ML-r²SCAN+U predicts that GaUS2O2 (Ima2, #46) (for T = 300 K) has a volumetric specific heat at constant volume of 1.88 MJ/(m³ K).
ML-r²SCAN+rVV10 predicts that barium magnesium antimonide (BaMg2Sb2) (I4/mmm, #139) (for T = 300 K) has a volumetric specific heat at constant volume of 1.29 MJ/(m³ K).
ML-r²SCAN+rVV10 gives strontium magnesium phosphide (Sr2MgP2) (Cmc21, #36) (for T = 300 K) a volumetric specific heat at constant volume of 1.45 MJ/(m³ K).
ML-r²SCAN+rVV10 predicts that digallium tritelluride (Ga2Te3) (I41md, #109) (for T = 300 K) has a volumetric specific heat at constant volume of 1.16 MJ/(m³ K).
ML-r2SCAN predicts that radium strontium vanadium oxide (RaSrV2O7) (Pnma, #62) (for T = 300 K) has a volumetric specific heat at constant volume of 1.99 MJ/(m³ K).
ML-r2SCAN predicts that yttrium bismuth oxide (Y3BiO7) (P-1, #2) (for T = 300 K) has a volumetric specific heat at constant volume of 2.42 MJ/(m³ K).
ML-r2SCAN gives NaYCr2O8 (I-4m2) (at 300 K) a volumetric specific heat at constant volume of 2.29 MJ/(m³ K).
ML-r2SCAN gives LiYC3Te2 (P21/m) (at 300 K) a volumetric specific heat at constant volume of 1.55 MJ/(m³ K).
ML-r²SCAN+rVV10 predicts that MnZnAs4S8 (Cm, #8) (for T = 300 K) has a volumetric specific heat at constant volume of 1.73 MJ/(m³ K).
ML-r2SCAN predicts that Ca4SbPO (I4mm) (at 300 K) has a volumetric specific heat at constant volume of 1.59 MJ/(m³ K).
ML-r2SCAN predicts that BaCaCoVO6 (F-43m) (at 300 K) has a volumetric specific heat at constant volume of 2.93 MJ/(m³ K).
ML-r2SCAN gives Ta3Eu3Sr4Ba2O18 (P-3m1, #164) (for T = 300 K) a volumetric specific heat at constant volume of 2.33 MJ/(m³ K).
ML-r²SCAN+U predicts that calcium manganese oxide (Ca3Mn2O7) (I4/mmm, #139) (for T = 300 K) has a volumetric specific heat at constant volume of 2.89 MJ/(m³ K).
ML-r2SCAN gives lithium europium zirconium sulfide (LiEuZrS4) (I41/acd, #142) (for T = 300 K) a volumetric specific heat at constant volume of 1.65 MJ/(m³ K).
ML-r2SCAN gives ordered Al0.4In0.6CuSe0.5S1.5 (P1, #1) (for T = 300 K) a volumetric specific heat at constant volume of 1.80 MJ/(m³ K).
ML-r²SCAN+U predicts that DyZrTeO7H3 (Pnma, #62) (for T = 300 K) has a volumetric specific heat at constant volume of 2.41 MJ/(m³ K).
ML-r2SCAN gives strontium zinc indium oxide (SrZnIn4O8) (R3m, #160) (for T = 300 K) a volumetric specific heat at constant volume of 2.42 MJ/(m³ K).
ML-r2SCAN gives thallium chromium sulfide (TlCrS3) (Pnma, #62) (for T = 300 K) a volumetric specific heat at constant volume of 1.75 MJ/(m³ K).
ML-r2SCAN predicts that Cd2Li6Si3Se7S4 (Cmc21, #36) (for T = 300 K) has a volumetric specific heat at constant volume of 1.61 MJ/(m³ K).
ML-r²SCAN+U gives Ga4Co3Bi3Te3Se18O5 (P21) (at 300 K) a volumetric specific heat at constant volume of 1.61 MJ/(m³ K).
ML-r²SCAN+U gives zinc calcium oxide (Zn4CaO5) (C2/m, #12) (for T = 300 K) a volumetric specific heat at constant volume of 3.13 MJ/(m³ K).
ML-r2SCAN predicts that lithium titanium oxide (LiTi2O4) (P21, #4) (for T = 300 K) has a volumetric specific heat at constant volume of 3.04 MJ/(m³ K).
ML-r2SCAN gives barium manganese platinum oxide (BaMnPtO6) (P312, #149) (for T = 300 K) a volumetric specific heat at constant volume of 2.19 MJ/(m³ K).
ML-r²SCAN+rVV10 predicts that Ra4BiSbO (I4mm) (at 300 K) has a volumetric specific heat at constant volume of 1.02 MJ/(m³ K).